Formula, Space group, Method, Elastic constant C13 [GPa]
Ba5As2O2, Fmmm, ML-r²SCAN+rVV10, 26
yttrium chromium zinc carbide Y₂CrZnC, P4/mmm, ML-r²SCAN, 37
lithium magnesium vanadium fluoride LiMgVF₆, P4₂nm, ML-r²SCAN+U, 58
aluminum gallium fluoride AlGa₃F₁₂, Pc, ML-r²SCAN, 41
Hf₅Ge₂Sb, I4/mcm, ML-r²SCAN, 86
Sn₂O₂F₃, C2/c, ML-r²SCAN, 49
Ba2RuPd3Al4, P-4m2, ML-r²SCAN, 49
lanthanum magnesium tungsten oxide La₂MgWO₆, P3̄, ML-r²SCAN+U, 106
Sn₈NbW₂ intermetallic, C2/m, ML-r²SCAN, 48
strontium lanthanum telluride SrLa₂Te₄, R3m, ML-r²SCAN+rVV10 and r²SCAN, 24
Ru₃Ni intermetallic, I4/mmm, ML-r²SCAN, 214
strontium antimonide SrSb₂, P2₁/m, ML-r²SCAN+rVV10, 21